Properties predicted by machine learning

At the ML-DD-RSH-CAM with spin-orbit coupling level, Rb16Na7LiP8Se32 in P21 shows an estimated bandgap of 3.53 eV.
According to ML-r²SCAN+rVV10 with HSE06 band edges, Cl on S's site in BaAg2SiSeS3 in P1 (remark: further charges may be stable) has a (0/-) acceptor level above the valence band of 1.09 eV.